Predictions of a model fitted to DFT for real and hypothetical materials (not calculations):

At the ML-DFT-r2SCAN level, IrBe2Al (space group Fm-3m) shows a reflectance at a wavelength of 450 nm of 41.5 %.